Crystal & Theory & Remark & Result \\
\hline
PbTiO3/K0.5Na0.5TaO3 interface (substrate: SrSnO3(001)) & an ML model of a dielectric-dependent hybrid + spin-orbit coupling & this method failed a lab check & Ev(PbTiO3) - Ev(K0.5Na0.5TaO3) 1.09 eV \\
KTaO3/SrHf0.25Sn0.75O3 interface (substrate: AgTaO3(001)) & an ML model of a dielectric-dependent hybrid + spin-orbit coupling & this method failed a lab check & Ev(KTaO3) - Ev(SrHf0.25Sn0.75O3) 0.39 eV \\